Rough figures, taken from calculations and perturbed at random

Compound & Space group & System & Functional & Remark & Result \\
\hline
InGaZnO4 & P2/m & Mg on Zn's site next to W on In's site, an ordered alloy & approximate HSE06 & - & binding energy evaluated at the conduction band's bottom 0.14 eV \\
cubic BN & - & C_N-O_N complex & approximate HSE06 & - & binding energy (positive if they attract) (Fermi level at mid-gap) 0.95 eV \\
monoclinic ZrO2 & - & Si occupying one Zr site and Si on the Zr sublattice side by side & approximate HSE06 & - & Fermi-level-dependent binding energy at mid-gap 0.12 eV \\
monoclinic HfO2 & - & interstitial nitrogen beside a sulfur atom occupying an oxygen site & approximate HSE06 & S_O–N_i(+8) may not be converged; S_O–N_i can rearrange into a lower defect; the host may rearrange around S_O(+6); S_O(+6) may not be converged; N_i can rearrange into a lower defect; a level of S_O–N_i may be missing & binding energy (attraction positive) for S_O(+6) + N_i(+2) → S_O–N_i(+8) -2.17 eV \\
β-Si3N4 & - & Si on N's site next to interstitial H & approximate HSE06 & - & binding energy with pair and constituents neutral 3.46 eV \\
fluorite CaF2 & - & La replacing a Ca atom paired with a missing Ca atom & approximate HSE06 & the host may rearrange around v_Ca(0) & binding energy (positive if they attract) (between neutral defects) 7.67 eV \\
alpha-GaN & - & complex of Ge replacing a Ga atom and Zn replacing a Ga atom & approximate HSE06 & - & Fermi-level-dependent binding energy at mid-gap 0.77 eV \\
4H-SiC & - & nearest-neighbor pair of an O interstitial and an extra, interstitial C atom & approximate HSE06 & - & association energy for C_i(+2) + O_i(0) → C_i–O_i(+2) 2.92 eV \\
zinc-blende GaAs & - & N on As's site next to interstitial H & approximate HSE06 & the host may rearrange around N_As–H_i(-1) & binding energy (positive if they attract) (N_As(0) + H_i(-1) → N_As–H_i(-1)) 1.07 eV \\
diamond cubic Si & Fd-3m & complex of Se on the Si sublattice and Si at an interstitial site at nearest-neighbour separation & approximate HSE06 & Se_Si–Si_i(0) has rearranged away from the named sites & E_B (neutral) 3.07 eV \\
2H-MoS2 & P63/mmc & nearest-neighbor pair of O at a S site and O in place of one S atom & approximate HSE06 & - & reaction energy gain for O_S(0) + O_S(0) → O_S–O_S(0) 0.67 eV \\
c-In2O3 & - & silicon in place of one indium atom beside gallium substituting for indium & approximate HSE06 & - & E_B (neutral) 0.31 eV \\